Surrogate-model predictions

* zinc-blende InP [F-43m], vacancy of P next to interstitial Li: estimated HSE06 hybrid DFT binding energy (positive if they attract) (v_P(+1) + Li_i(+1) → v_P–Li_i(+2)) 0.06 eV
* zinc-blende GaAs [F-43m], interstitial F next to interstitial K: estimated HSE06 hybrid DFT binding energy (positive if they attract) (F_i(-1) + K_i(+1) → F_i–K_i(0)) 0.56 eV
* 3C-carborundum [F-43m], sulfur–beryllium complex (S_{C}–Be_{C}): ML-predicted HSE06 hybrid DFT (remark: shallow levels aren't counted) transition level above valence band (+1/0) 0.68 eV
* ferroelectric orthorhombic hafnium(IV) oxide, sodium–aluminum complex (Na_{Hf}–Al_{Hf}): estimated HSE06 hybrid DFT binding energy (positive if they attract) (Al_Hf(-1) + Na_Hf(-3) → Al_Hf–Na_Hf(-4)) -0.08 eV
* diamond-cubic germanium, sodium–nitrogen complex (Naᵢ–N_{Ge}): surrogate HSE06 hybrid DFT binding energy (positive if they attract) (N_Ge(-1) + Na_i(+1) → N_Ge–Na_i(0)) 0.91 eV
* theta-aluminum(III) oxide, oxygen–iron complex (Oᵢ–Fe_{Al}): ML-predicted HSE06 hybrid DFT binding energy (positive if they attract) (Fe_Al(0) + O_i(0) → Fe_Al–O_i(0)) 0.41 eV
* bixbyite diindium trioxide, tin–arsenic complex (Sn_{In}–As_{O}): surrogate HSE06 hybrid DFT (remark: shallow levels aren't counted) transition level above valence band (+4/+2) 1.16 eV
* alpha-gallium mononitride, tantalum–oxygen complex (Ta_{Ga}–O_{N}): ML-HSE06 hybrid DFT binding energy (positive if they attract) (Fermi level at mid-gap) -1.3 eV
* wurtzite zinc monoxide, silicon–beryllium complex (Si_{Zn}–Be_{Zn}): ML-estimated HSE06 hybrid DFT binding energy (positive if they attract) (Be_Zn(0) + Si_Zn(+2) → Be_Zn–Si_Zn(+2)) 0.03 eV
* diamond cubic elemental silicon, hafnium–gold complex (Hf_{Si}–Au_{Si}): ML-estimated HSE06 hybrid DFT binding energy (positive if they attract) (Fermi level at mid-gap) 0.7 eV
* wurtzite aluminium nitride [P6₃mc], yttrium–indium complex (Y_{Al}–In_{Al}): ML-HSE06 hybrid DFT binding energy (positive if they attract) (In_Al(0) + Y_Al(+1) → In_Al–Y_Al(+1)) -0.07 eV
* indium gallium zinc oxide [P2/m], beryllium–boron complex (Be_{In}–B_{Ga}), atomically ordered alloy: surrogate HSE06 hybrid DFT (remark: shallow levels aren't counted) transition level above valence band (+2/+1) 0.13 eV